# Learned estimates of DFT results for known or invented materials (not calculations)

[ML-r2SCAN+rVV10] triclinic Mn6Te4Br4 (P-1, No. 2): predicted least direct gap = 1.46 eV